Crystal	Symmetry	Functional	Minimum unscreened plasma energy over polarizations [eV]
Fe3HfB4	Pm	ML-DFT-r2SCAN	2.19
Mg6GaSn	Amm2	ML-DFT-r2SCAN	5.74
Ca3Mg16Zn8Rh12	Pmc21, #26	ML-DFT-r2SCAN	2.54
MnTi3	P4/mmm, #123	ML-DFT-r2SCAN	3.29
BaAuIn4	Cmcm, #63	ML-DFT-r2SCAN	3.84
Ti4RuGe	Cmc21, #36	ML-DFT-r2SCAN	1.67
Sr2BaGa9	R-3m, #166	ML-DFT-r2SCAN	3.82
BaIr2GeSi	I4mm, #107	ML-DFT-r2SCAN	2.88
La3ZnO	P-1, #2	ML-DFT-r2SCAN	1.97
SrTa4Ge2	Cmmm	ML-DFT-r2SCAN	2.40
Zr2Ni2In	P4/mbm, #127	ML-DFT-r2SCAN	2.56
Nd2Ta12Zn4Ge5	Imm2	ML-DFT-r2SCAN	1.72
YCd9Si2Pd8Au6	Immm, #71	ML-DFT-r2SCAN	3.84
MoOsB2	P-6m2	ML-DFT-r2SCAN	4.93
Ba2In4GaSn3	P-4m2, #115	ML-DFT-r2SCAN	1.20
AuMoIr6	P-6m2	ML-DFT-r2SCAN	4.37